Approximate values: calculated results with some random noise added.

Checked the approximate r2SCAN energy relative to the main interface site (in place of Ga, in the second atomic layer of In0.5Ga0.5As) for magnesium sitting on gallium or indium sites where the In₀.₅Ga₀.₅As layer meets the underlying InP(001) (1.43×10¹⁴/cm²) and got about 0.0 eV.
What does approximate HSE06 give for the energy relative to the main interface site (as an interstitial, in the interface) of F_i at the Si₀.₅Ge₀.₅/Si(001) heterointerface (1.69×10¹⁴/cm²) (remark: the alloy is an ordered stand-in)? 0.04 eV.
Q: What is the approximate r2SCAN energy relative to the main interface site (in place of Ga, in the third atomic layer of GaN) for zinc sitting on gallium or indium sites where the In₀.₂₅Ga₀.₇₅N layer meets the underlying GaN(0001) (2.85×10¹⁴/cm²)? A: 0.1 eV.
For the Ge/Si₀.₂₅Ge₀.₇₅(001) heterojunction with an interfacial Ge or Si atom replaced by Sn (1.59×10¹⁴/cm²) (remark: the alloy is an ordered stand-in), we find the approximate r2SCAN energy relative to the main interface site (in place of Si, in the sixth atomic layer of Si0.25Ge0.75) to be about 0.01 eV.
Method: approximate r2SCAN; property: energy relative to the main interface site (in place of Ga, in the interior of In0.5Ga0.5As); structure: scandium incorporated on aluminum, gallium or indium sites at the interface between In₀.₅Al₀.₅As and the In₀.₅Ga₀.₅As(001) substrate (1.44×10¹⁴/cm²); value: about -0.03 eV.
Approximate HSE06 energy relative to the main interface site (in place of Ge, in the interior of Si0.5Ge0.5) for Bi in place of Ge or Si at the interface of Si0.5Ge0.5 on Si(001) (1.69×10¹⁴ per cm²) (remark: the alloy is an ordered stand-in): 0.1 eV.
For the energy relative to the main interface site (in place of Al, in the interior of AlAs) for Sc in place of Al or Ga at the interface of AlAs on GaAs(001) (1.56×10¹⁴ per cm²), the approximate r2SCAN value is about 0.0 eV.
For an interfacial P_Ge or P_Si defect in the Si₀.₅Ge₀.₅/Si(001) heterostructure (1.69×10¹⁴/cm²) (remark: the alloy is an ordered stand-in), the approximate r2SCAN energy relative to the main interface site (in place of Si, in the interior of Si0.5Ge0.5) is 0.20 eV.
Checked the approximate HSE06 energy relative to the main interface site (in place of N, in the interior of In0.25Ga0.75N) for substitutional As on the N site at the In₀.₂₅Ga₀.₇₅N/GaN(0001) interface (2.85×10¹⁴/cm²) and got about 0.13 eV.
Based on approximate r2SCAN, the energy relative to the main interface site (in place of Ga, in the second atomic layer of In0.5Ga0.5As) for scandium incorporated on aluminum, gallium or indium sites at the interface between In₀.₅Al₀.₅As and the In₀.₅Ga₀.₅As(001) substrate (1.44×10¹⁴/cm²) is estimated at about -0.01 eV.
Turning to iron sitting on aluminum or indium sites where the In₀.₅Al₀.₅As layer meets the underlying InP(001) (1.43×10¹⁴/cm²), the approximate HSE06 energy relative to the main interface site (in place of In, in the first atomic layer of InP) amounts to 0.0 eV.
The approximate r2SCAN data give the energy relative to the main interface site (in place of Ga, in the interior of GaAs) for Mn in place of Ga or In at the interface of In0.5Ga0.5P on GaAs(001) (1.56×10¹⁴ per cm²) as about 0.17 eV.
